Approximate values: calculated results with some random noise added.

Q: What is the approximate r2SCAN with HSE06 band edges p-type SBH for Sc on amorphous SiO2 (remark: a learned potential made the glass; doubtful)? A: about 6.0 eV.
With exchange and correlation described by approximate HSE06, the metastable (2+/1+) thermodynamic transition level below the conduction band edge for C on O's site next to interstitial Ga in β-Ga2O3 (C2/m) is about 2.2 eV.
The predicted work of adhesion W_ad for rigid separation for TiV on amorphous Al2O3 (remark: a learned potential made the glass), using approximate r²SCAN, is about 3.65 J m⁻².
The pair binding energy for F_{O}¹⁺ + F_{O}¹⁺ -> (F_{O}–F_{O})²⁺ (energy released on pairing) for the complex formed by a F substitutional on O and a F substitutional on O (FO–FO) in sinoite (disilicon dinitride oxide), according to approximate HSE06, is -0.22 eV.
